Li₆TaTe₄I₃(2-1-13) surface (R3) by ML-r2SCAN+rVV10 -> ionization potential 5.8 eV
MgScGaO₄(001) surface (P2/m) by ML-r²SCAN -> ionization potential 7.1 eV
MgVAsO₆(0001) surface (P-31c) by ML-r²SCAN -> ionization potential 8.2 eV
Nd₄Mg₅Bi₆O₂₀(010) surface (Pna2₁) by ML-r²SCAN (remark: 4f levels left out) -> ionization potential 5.2 eV
AgCdBeAlS₄(010) surface (Pc) by ML-r2SCAN+rVV10 -> ionization potential 6.4 eV
Ca₂SeCl₂(0001) surface (R-3m) by ML-r2SCAN+rVV10 -> ionization potential 6.9 eV
YPO₄(110) surface (P2₁/c) by ML-r²SCAN -> ionization potential 7.5 eV
Ba₅Al₄Ge₂O₇(0001) surface (P-31c) by ML-r²SCAN -> ionization potential 1.9 eV
KMgPO₄·6H₂O(210) surface (P2₁) by ML-r²SCAN -> ionization potential 6.0 eV
Ag₃AsSe₄(010) surface (Pmn2₁) by ML-r²SCAN -> ionization potential 5.4 eV
Ag₂Se₃(010) surface (Fdd2) by ML-r2SCAN+rVV10 -> ionization potential 4.9 eV
cuspidine-type Pr₄Ga₂O₉(21-1) surface by ML-r²SCAN (remark: 4f levels left out) -> ionization potential 5.3 eV
Tl4Bi3SbO12 (R-3), (0001) surface by ML-r²SCAN -> ionization potential 5.3 eV
Cs2SnTe3 (Cmce), (110) surface by ML-r²SCAN -> ionization potential 4.3 eV
TlBi₂In₃S₉(100) surface (P2₁/m) by ML-r²SCAN -> ionization potential 6.2 eV
Al₃SbAs₂(010) surface (Cmc2₁) by ML-r2SCAN+rVV10 -> ionization potential 5.4 eV